Estimates from a network trained on simulations for possibly hypothetical materials (not simulated directly).

[ML-r2SCAN+rVV10] Nb (110) deposited on C (0001) (graphite structure) (remark: this method failed a lab check): work of interfacial separation per unit area = 1.36 J m⁻²